ML-DFT-r2SCAN gives amorphous Si80W20 oxynitride with 51% N (remark: a learned potential made the glass) an ε$_{s}$ of 8.1.
ML-DFT-r2SCAN predicts that a-Si$_{0.6}$La$_{0.34}$Sr$_{0.06}$O$_{1.77}$ (remark: a learned potential made the glass) has an ε$_{s}$ of 11.0.
ML-DFT-r2SCAN predicts that a-As$_{47}$In$_{11}$Se$_{42}$ (remark: a learned potential made the glass) has an ε$_{s}$ of 15.5.
ML-DFT-r2SCAN gives amorphous Y47Zr36Ta17 oxide (remark: a learned potential made the glass) an ε$_{s}$ of 21.2.
ML-DFT-r2SCAN predicts that amorphous Zr85Ba15 oxynitride with 35% N (remark: a learned potential made the glass) has an ε$_{s}$ of 24.6.
ML-DFT-r2SCAN gives amorphous Al51Si49 oxynitride with 28% N (remark: a learned potential made the glass) an ε$_{s}$ of 7.43.
ML-DFT-r2SCAN gives a-Si$_{0.5}$Al$_{0.5}$O$_{x}$N$_{y}$ (N/(N+O) = 0.2) (remark: a learned potential made the glass) an ε$_{s}$ of 6.94.
ML-DFT-r2SCAN predicts that amorphous Ti56Ge37Ba7 oxide (remark: a learned potential made the glass) has an ε$_{s}$ of 15.8.